Surrogate-model predictions

wurtzite ZnO, Ga substituting for Zn next to a Zn_i interstitial
functional: ML-predicted HSE06
charge-neutral pair binding energy: -0.55 eV

theta-Al2O3, Li_Al-Zn_Al pair
functional: estimated HSE06
complex binding energy with E_F at the conduction band's bottom: -1.05 eV

zinc-blende GaP, C_P-V_P pair
functional: ML-HSE06
binding energy, neutral complex from neutral partners: 1.87 eV

4H-SiC (space group P63mc), complex of lithium in place of one silicon atom and a Sr_C substitution
functional: surrogate HSE06
defect-pair binding energy for Li_Si(-2) + Sr_C(-1) → Li_Si–Sr_C(-3): 2.11 eV